Surrogate-model predictions

formula & theory & remark & interface separation energy [J m⁻²] \\
\hline
Cmce CoGe2(201) on Cmcm TaB(111) & ML-r2SCAN+rVV10 & - & 3.22 \\
Fd$\bar{3}$m YNi$_{2}$ (111) deposited on P6$_{3}$/mmc C (0001) & ML-r2SCAN+rVV10 & - & 1.57 \\
P4/mmm CoPt (101) deposited on Pm$\bar{3}$m Na$_{3}$OCl (100) & ML-r2SCAN+rVV10 & this method failed a lab check: work of separation & 1.02 \\
Fm$\bar{3}$m BaO (100) deposited on Pm$\bar{3}$m KTaO$_{3}$ (110) & ML-r2SCAN+rVV10 & - & 0.59 \\